Machine-learning estimates, not calculations

1. diamond cubic Si, Ag at a Si site paired with an extra, interstitial N atom: ML-predicted HSE06 binding energy evaluated at the valence band's top 1 eV
2. wurtzite GaN, interstitial F atom [+1]: estimated HSE06 rate-limiting migration barrier 2.16 eV
3. zinc-blende CdTe, 1NN complex of the Se-on-Te substitution with H at an interstitial site: ML-HSE06 neutral complex dissociation energy 0.38 eV
4. bixbyite In2O3, La on In's site next to interstitial Co: surrogate HSE06 neutral binding energy 0.12 eV
5. monoclinic ZrO2, Ti at a site normally held by Zr as a nearest neighbour of a single Nb atom replacing Zr: surrogate HSE06 binding energy (Fermi level at the conduction band's bottom) -0.26 eV
6. monoclinic Ga2O3, La on Ga's site next to P on O's site: ML-HSE06 energy gain upon La_Ga(0) + P_O(+3) → La_Ga–P_O(+3) 0.42 eV
7. zinc-blende GaSb, Si_Ga bound to a nearest-neighbour Ga vacancy carrying total charge -1: surrogate HSE06 activation energy for migration 1.77 eV
8. monoclinic HfO2 (P21/c), substitutional S on the O site directly beside an extra Ni atom between lattice sites: ML-HSE06 neutral complex dissociation energy 0.65 eV
9. α-Al2O3 (R-3c), beryllium at an aluminum site next to magnesium in place of one aluminum atom: ML-estimated HSE06 fixed-charge binding energy (q = 0) 0.75 eV
10. Hf0.5Zr0.5O2 in hafnia's polar orthorhombic form, with Hf and Zr in alternate (001) planes, complex of substitutional Sr on the Zr sublattice and a Be_i interstitial: ML-estimated HSE06 (remark: shallow levels aren't counted) location of ε(0/-2) above the valence band edge 4.65 eV
11. zinc-blende ZnTe, nearest-neighbour pair of Be occupying one Zn site and a single O interstitial: ML-estimated HSE06 pair binding energy (Be_Zn(0) + O_i(+1) → Be_Zn–O_i(+1)) 0.28 eV
12. rhombohedral LaAlO3, F substituting for O with substitutional Zr on the La site as its nearest neighbour: estimated HSE06 fixed-charge binding energy for F_O(+1) + Zr_La(+1) → F_O–Zr_La(+2) 0.04 eV
13. 3C-SiC (F-43m), As_C substitution next to a P atom occupying a Si site: ML-HSE06 (remark: shallow levels aren't counted) thermodynamic charge transition level (+2/+1) from the valence band 1.93 eV
14. InP (F-43m), Be interstitial with charge 0, zinc-blende: ML-predicted r2SCAN kinetic barrier to long-range diffusion 1 eV
15. wurtzite AlN, La_Al-Mn_Al complex: ML-predicted HSE06 complex binding energy with E_F at the conduction band's bottom 0.11 eV
16. Nb (Im-3m), Pt hopping via vacancies, bcc, on Nb's site, paired with a vacancy of Nb: ML-estimated r2SCAN energy barrier for diffusion (excluding formation) 1.39 eV
17. 2H-WSe2 (P63/mmc), Ag_W substitution paired with a Be interstitial: ML-HSE06 binding energy with pair and constituents neutral 2.63 eV
18. wurtzite ZnO, first-neighbour pair formed by substitutional Te on the O site and the V_O defect: ML-HSE06 binding energy for all-neutral constituents 0.57 eV
19. tetragonal SrTiO3, B at a site normally held by Ti with the Cu-on-Sr substitution as its nearest neighbour: ML-estimated HSE06 energy lowering upon pairing, B_Ti(+1) + Cu_Sr(+1) → B_Ti–Cu_Sr(+2) 0.66 eV
20. alpha-SnO, 1NN complex of the F-on-O substitution with the Mn-on-Sn substitution: estimated HSE06 binding energy when E_F lies at the valence band's top -0.07 eV
21. fluorite CaF2, one F atom in an interstitial position as a nearest neighbour of Ga on the F sublattice: surrogate HSE06 energy gain upon Ga_F(+4) + F_i(-1) → Ga_F–F_i(+3) 3.56 eV
22. quartz-type GeO2, Sc on Ge's site next to interstitial Na: ML-HSE06 (remark: shallow levels aren't counted) +1/0 level relative to the VBM 1.06 eV
23. α-quartz SiO2, B_Si-V_Si complex: ML-predicted HSE06 energy gain upon B_Si(-1) + v_Si(-3) → B_Si–v_Si(-4) -1.23 eV
24. TiO2, +1 state of the interstitial Mn atom, rutile: surrogate r2SCAN migration barrier 0.8 eV
25. germanium, Cl_Ge-Li_i pair: ML-estimated HSE06 (remark: shallow levels aren't counted) E(+1/0) − E_VBM 0.39 eV
26. crystalline InGaZnO4, with Ga and Zn ordered in rows, Li on Zn's site next to Ta on In's site: estimated HSE06 pair binding energy for a Fermi level at the conduction band's bottom 0.74 eV
27. zinc-blende SiGe (F-43m), W occupying one Ge site and the Sn_Si substitutional defect side by side, an ordered alloy: ML-estimated HSE06 (remark: shallow levels aren't counted) E_C − ε(+2/+1) 0.63 eV
28. zinc-blende GaAs (F-43m), Re_Ga substitution next to Si at an As site: estimated HSE06 binding energy for E_F pinned at the valence band's top 0.9 eV
29. InGaAs2 (P-4m2), W_int, q = +4, ordered zinc-blende: surrogate r2SCAN diffusion barrier 1.44 eV
30. sinoite (Si2N2O), H_i interstitial beside Re in place of one Si atom: ML-estimated HSE06 binding energy (positive if they attract) (Re_Si(+2) + H_i(+1) → Re_Si–H_i(+3)) -1.23 eV
31. hafnon, HfSiO4, Ge on the Si site next to Ni on the Hf site: ML-estimated HSE06 binding energy (positive if they attract) (Ge_Si(0) + Ni_Hf(-2) → Ge_Si–Ni_Hf(-2)) 0.21 eV
32. zinc-blende BAs, Ta interstitial [-1]: ML-estimated HSE06 migration barrier 2.54 eV